Neural-network predictions for real and hypothetical materials (not simulated directly).

MnIr [Pmma], (001) surface by ML-r2SCAN → work function 4.8 eV
Ti$_{2}$Ta$_{8}$O [No. 12], migration of the O vacancy, path: the easiest by ML-r2SCAN on a learned potential's paths → migration barrier 2.6 eV
Sc$_{2}$SeTe$_{2}$ [No. 71], Zr-on-Sc substitution (ZrSc) by ML-HSE06 (remark: further charges may be stable) → transition level above valence band (+1/0) 0.7 eV
Sr$_{6}$SnO$_{8}$ [No. 225] by ML-r2SCAN → estimated band gap 3.0 eV
(001)-oriented K$_{2}$Zn$_{3}$SnP$_{4}$ surface [No. 72] by ML-r2SCAN → ionization potential 2.1 eV
AlSb(001) with a ScPd$_{2}$Ga overlayer by ML-r2SCAN with HSE06 band edges (remark: this method failed a lab check) → electron barrier 0.8 eV
Sr in hcp Co at 700 K by ML-r2SCAN → free energy of segregation to grain boundaries -1.9 eV
Rb$_{2}$CdP$_{2}$S$_{6}$ [No. 14] by ML-r2SCAN+rVV10 → hole mass 2.5 m_e
Sr7Mg14Ga7Sn2Ge8 [P-4m2], Ga and Ge on each other's sites, charge: 0 by ML-r2SCAN → energy to exchange two nearby atoms 0.0 eV
Al$_{0.75}$In$_{0.25}$As/AlSb$_{0.5}$As$_{0.5}$ interface on a (001) GaSb substrate by ML-HSE06+SOC (remark: this method failed a lab check) → hole barrier from the first layer into the second -0.2 eV
Sc2Si2Te7 [C2] by ML-r2SCAN → electronic permittivity by r2SCAN 9
lanthanum(III) telluride (La$_{2}$Te$_{3}$) [No. 1] by ML-r2SCAN+rVV10 → hole mass 0.7 m_e
ZnF$_{2}$(110) covered by Pd(111) by ML-r2SCAN+rVV10 with HSE06 band edges → electron barrier 1.9 eV
scandium aluminate (ScAlO$_{3}$) [No. 148], O vacancy (VO) by ML-HSE06 (remark: further charges may be stable) → transition level above valence band (+1/0) 4.1 eV
magnesium nitride (Mg$_{3}$N$_{2}$) [No. 12] by ML-r2SCAN → static dielectric constant 14
monolayer PtS2 on Ir(111) by ML-r2SCAN+rVV10 with HSE06 band edges (remark: this method failed a lab check) → electron barrier 1.3 eV
Na(110)/Bi$_{2}$OS$_{2}$(001) interface by ML-r2SCAN+rVV10 (remark: this method failed a lab check) → work of separation 0.8 J/m²
AgMg2AlS4 [Cm], (11-1) surface by ML-r2SCAN → surface energy 0.5 J/m2
HBr (2L) by ML-r2SCAN+rVV10 (remark: this method failed a lab check) → work of separation 0.18 J/m²
(11$\bar{2}$0)-oriented YCa$_{3}$ surface [No. 194] by ML-r2SCAN → surface energy 0.6 J/m2
Ge$_{32}$PoSe$_{31}$ [No. 221] by ML-r2SCAN → estimated band gap 0.0 eV
two-layer VMgClO6 by ML-r2SCAN+rVV10 (remark: this method failed a lab check) → work of separation 0.38 J/m²
CaGd2NiO5 [Immm], (010) surface by ML-r2SCAN+U → ionization potential 5.6 eV
a-S$_{0.68}$As$_{0.22}$Te$_{0.08}$Ge$_{0.02}$ by an ML model of a learned potential → density 3.0 g/cm³